A fitted model's guesses for known or invented materials (not first-principles results)

Crystal  Space group  System  Method  Remark  Result
amorphous Zr88B12 oxynitride with 43% N  -  -  ML-r²SCAN with HSE06's shift  a learned potential made the glass; this method failed a lab check  predicted E$_{Tauc}$ 3.18 eV
BaSrZnP2  Cmc21  at 300 K  ML-r²SCAN+rVV10  -  monoisotopic lattice thermal conductivity 2.03 W m⁻¹ K⁻¹
Sr4Bi2Sb  I-42d  (100) surface  ML-r²SCAN+rVV10  -  surface formation energy 0.61 J m-2
glassy Sn–In–Si–O (14.9 at.% Sn, 12.4 at.% In, 8.1 at.% Si and 64.6 at.% O)  -  -  ML-r2SCAN meta-GGA  a learned potential made the glass  low-frequency dielectric constant 12.5
Ti$_{2}$AlC(0001) deposited on ZnSnF$_{6}$(01-12)  -  -  ML-r²SCAN+rVV10 with HSE06 band edges  this method failed a lab check  electron injection barrier 0.25 eV
melt-quenched amorphous CoFeP (atomic ratio Co:Fe:P = 58:27:15)  -  -  ML-r2SCAN meta-GGA  a learned potential made the glass  mass density 7.96 g/cm3
Sr$_{2}$GaNbO$_{6}$  I4/m, no. 87  -  ML-r2SCAN meta-GGA  -  conduction-band effective mass 2.03 m₀
hexagonal BN(0001) on a BaO(100) substrate  -  -  ML-r²SCAN+rVV10 with HSE06 band edges  -  ΔE$_{v}$ (BN relative to BaO) -2.60 eV
GaSb(001) covered by ZrW$_{2}$  -  -  ML-r²SCAN with HSE06 band edges  this method failed a lab check  electron injection barrier 0.35 eV
glassy Hf–Ti–Zr–Al–O (24.2 at.% Hf, 5.1 at.% Ti, 2.4 at.% Zr, 2 at.% Al and 66.3 at.% O)  -  -  ML-r2SCAN meta-GGA  a learned potential made the glass  low-frequency dielectric constant 20.1
Cr2O3  R-3c  (10-10) surface  ML-r2SCAN meta-GGA  -  ionization energy 5.14 eV
Cr$_{3}$Si$_{5}$B  C2, no. 5  neutral missing chromium atom, Cr-rich  ML-r2SCAN meta-GGA  -  defect formation energy 2.48 eV